Surrogate-model predictions

According to surrogate r2SCAN+rVV10, a film of cubic TiW(111) [bcc (111)] on rhombohedral CaSnF₆(011̄2) (remark: this method failed a lab check: work of separation) has a work of separation (WoS) of 3.66 J m⁻². At the surrogate r2SCAN+rVV10 level, a film of monoclinic TaTe₂(201̄) on monoclinic MoO₂(101̄) shows a work of separation (WoS) of 0.37 J m⁻². According to surrogate r2SCAN+rVV10, Cmcm HfGe2(010) on Fdd2 Ag2O3(010) (remark: this method failed a lab check: work of separation) has a work of separation (WoS) of 9.25 J m⁻². According to surrogate r2SCAN+rVV10, a film of orthorhombic Pd₇Se₄(010) on L10 MnPt(110) has a work of separation (WoS) of 2.6 J m⁻².